A fitted model's guesses for materials that may not exist (not first-principles results)

With ML-r²SCAN+D3, we obtain for amorphous BiTeSeS (atomic ratio Bi:Te:Se:S = 34:42:7:17) (remark: a learned potential made the glass) a formation energy of -0.22 eV/atom.